Estimated by a model fitted to DFT

When Pm-3n Mo3Ge(100) on Fm-3m NaH(100) is calculated with estimated r²SCAN+rVV10 (remark: this method failed a lab check: work of separation), the work of separation W<sub>sep</sub> is 1.33 J/m^2.
We ran estimated r²SCAN+rVV10 on a NbB<sub>2</sub>(10-11) (P6/mmm)/Bi<sub>4</sub>Te<sub>3</sub>(10-14) (R-3m) stack (remark: this method failed a lab check: work of separation) and found that its work of separation W<sub>sep</sub> is 1.19 J/m^2.
When Pm-3m MgAg(100) on Cmcm LaRh(010) is calculated with estimated r²SCAN+rVV10, the work of separation W<sub>sep</sub> is 1.61 J/m^2.
We ran estimated r²SCAN+rVV10 on a SrMg(110) (Pm-3m)/AcH<sub>2</sub>(110) (Fm-3m) stack and found that its work of separation W<sub>sep</sub> is 1.2 J/m^2.
We ran estimated r²SCAN+rVV10 on a Ca<sub>4</sub>Bi<sub>2</sub>O(001) (I4/mmm)/BeSe(110) (F-43m) stack and found that its work of separation W<sub>sep</sub> is 0.34 J/m^2.
We ran estimated r²SCAN+rVV10 on P21/m ZrSe3(001) on I4/mmm Sr2ZnN2(001) and found that its work of separation W<sub>sep</sub> is 0.75 J/m^2.
When a HfGeTe<sub>4</sub>(010) (Cmc2<sub>1</sub>)/SrIn<sub>2</sub>P<sub>2</sub>(0001) (P6<sub>3</sub>/mmc) stack is calculated with estimated r²SCAN+rVV10, the work of separation W<sub>sep</sub> is 0.75 J/m^2.
We ran estimated r²SCAN+rVV10 on Fd-3m TiW(111) [bcc (111)] on Fm-3m TiC(100) and found that its work of separation W<sub>sep</sub> is 3.28 J/m^2.
When a SrHg(110) (Pm-3m)/Ta(110) (Im-3m) stack is calculated with estimated r²SCAN+rVV10, the work of separation W<sub>sep</sub> is 2.06 J/m^2.
When Fm-3m Cu(111) on F-43m BeSe(100) is calculated with estimated r²SCAN+rVV10 (remark: this method failed a lab check: work of separation), the work of separation W<sub>sep</sub> is 1.26 J/m^2.
When Si-ended La<sub>2</sub>SiO<sub>5</sub>(010) covered by AgMg(110) is calculated with estimated r²SCAN+rVV10 (remark: this method failed a lab check: a work of adhesion's change between two substrates), the work of separation W<sub>sep</sub> is 0.83 J/m^2.
We ran estimated r²SCAN+rVV10 on Pm-3m TbHg(100) on R-3c LaAlO3(10-14) (remark: this method failed a lab check: work of separation) and found that its work of separation W<sub>sep</sub> is 2.02 J/m^2.
When a RhTe(10-10) (P6<sub>3</sub>/mmc)/RuP<sub>2</sub>(101) (Pnnm) stack is calculated with estimated r²SCAN+rVV10 (remark: this method failed a lab check: work of separation), the work of separation W<sub>sep</sub> is 1.46 J/m^2.
We ran estimated r²SCAN+rVV10 on Sr-ended SrSnO<sub>3</sub>(010) covered by W(110) (remark: this method failed a lab check: a work of adhesion's change between two substrates) and found that its work of separation W<sub>sep</sub> is 1.35 J/m^2.
We ran estimated r²SCAN+rVV10 on a Li<sub>3</sub>As(0001) (P6<sub>3</sub>/mmc)/CsS(010) (Immm) stack and found that its work of separation W<sub>sep</sub> is 0.35 J/m^2.
When PtSi(111) covered by CuPd(110) is calculated with estimated r²SCAN+rVV10 (remark: this method has passed no lab check, and failed one on pairs that react), the work of separation W<sub>sep</sub> is 3.18 J/m^2.